Estimates for ideal, clean interfaces

## rhombohedral Al2O3(0001)/hexagonal Na3P(0001)
estimated r2SCAN+rVV10 results
work of separation: 2.2 J/m²